| formula | theory | remark | estimated E$_{gap}$ (incl. tail states) [eV] |
|---|---|---|---|
| amorphous Sr$_{0.39}$Ga$_{0.35}$Sc$_{0.26}$O$_{0.694}$N$_{0.407}$ | ML-DFT (r2SCAN) | a learned potential made the glass | 2.40 |